Estimates from a network trained on simulations (not first-principles results)

crystal; symmetry; case; functional; remark; result
interface of In0.0625Al0.125Ga0.8125As with Zn0.1875Mg0.8125S0.9375Te0.0625 grown on GaAs(001); -; -; ML-HSE06+SOC; this method failed a lab check; conduction band offset ΔEc (positive if lower in In0.0625Al0.125Ga0.8125As) 0.37 eV
amorphous Si28.3In3.5Zn2.1Mg1O65; -; -; ML-r²SCAN+rVV10; a learned potential made the glass; formation energy E_f -2.77 eV per atom
LaBrCl2; P21/m; -; ML-r²SCAN+rVV10; -; predicted band-gap energy 3.83 eV
Hf2ON2; I4/mmm; F on O's site; ML-r²SCAN with HSE06 band edges; further charges may be stable; (+1/0) donor level above the valence band 3.00 eV